# Properties predicted by machine learning (not calculations)

film of cobalt (0001) on zircon-type zirconium silicate (100) by ML-r2SCAN+rVV10 with HSE06 band edges => Schottky barrier height for electrons 2.13 eV